# Surrogate-model predictions for real and hypothetical materials (not calculations)

Crystal & Space group & Case & Theory & Remark & Result \\
\hline
Ge₀.₂₁₈₇₅Si₀.₇₈₁₂₅/Si₀.₄₀₆₂₅Ge₀.₅₆₂₅Sn₀.₀₃₁₂₅ on a (001) Si₀.₄₀₆₂₅Ge₀.₅₉₃₇₅ substrate & - & - & ML-HSE06 with spin–orbit coupling & this method failed a lab check & conduction-band edge of Si₀.₄₀₆₂₅Ge₀.₅₆₂₅Sn₀.₀₃₁₂₅ above that of Si₀.₇₈₁₂₅Ge₀.₂₁₈₇₅ 0.4 eV \\
Pm-3m LaSn3(110) on R3c LiTaO3(11-20) & - & - & ML-r2SCAN+rVV10 with HSE06 band edges & this method failed a lab check & electron injection barrier 0.6 eV \\
Sr4InGa3Se3S9 & P21/c & - & ML-r2SCAN+rVV10 & - & mean κ_lat at room temperature with no phonon–isotope scattering (r2SCAN phonon BTE) 0.9 W/(m·K) \\
Sc₅Zn₄GaSb₁₂Ir₄ & Cm & - & ML-DFT (r2SCAN) & - & intraband plasma frequency 2.2 eV \\
CdGeP₂ & I4̄2d & - & ML-DFT (r2SCAN) & - & ε_inf 11 \\
Sb & R3̄m & Mn at infinite dilution & ML-r2SCAN+rVV10 & - & enthalpy of solution from the pure element 0.6 eV \\
Ba3Au2Al7 & R-3m & - & ML-DFT (r2SCAN) & - & shear modulus 35 GPa \\
PbGe₀.₇₅Zr₀.₂₅O₃/PbTiO₃ on a (001) KTaO₃ substrate & - & - & an ML model of a dielectric-dependent hybrid with spin–orbit coupling & this method failed a lab check & valence-band edge of PbZr₀.₂₅Ge₀.₇₅O₃ above that of PbTiO₃ -0.3 eV \\
Zr & P6₃/mmc & Ru at infinite dilution & ML-DFT (r2SCAN) & - & enthalpy of solution from the pure element 0.4 eV \\
amorphous Ni57Ge26Sr17 oxide & - & - & ML-r2SCAN+rVV10 & a learned potential made the glass & Young's modulus 77 GPa \\
PbNb₂O₆ & C2/c & oxygen vacancy (Va_O) diffusion, ion charge: -2, path: the easiest & ML-HSE06 on a learned potential's paths & - & migration barrier 0.8 eV \\
cubic SrO (100)/orthorhombic Cu₃Sn (100) & - & - & ML-r2SCAN+rVV10 & this method failed a lab check & W_sep 0.8 J/m^2 \\